Estimated by a model fitted to DFT

Task: estimate the surrogate HSE06 result for the V_Hf-Cu_i complex in monoclinic HfO2.
Answer: binding energy (positive if they attract) (Fermi level at the host's own trapped hole's level) 0.73 eV